rubidium calcium protactinium oxide (Rb$_3$Ca$_2$PaO$_6$) [C2/m]; ML-r²SCANh; electronic contribution to the dielectric constant: 3.22
SiO$_2$/HfO$_2$ (amorphous, oxide dipole layer with C/Ta = 50/50); ML-r²SCAN (remark: a learned potential made the glass; this method failed a lab check; the HfO2 is largely crystalline); ΔV$_T$: -0.405 V
Pd (001)–KCl (001) interface; ML-r²SCAN+rVV10 (remark: this method failed a lab check); work of separation: 0.59 J m⁻²
Y$_3$Al$_2$ZnCrS$_{10}$ [C2/m]; ML-r²SCAN+rVV10; shear modulus of elasticity: 38.8 GPa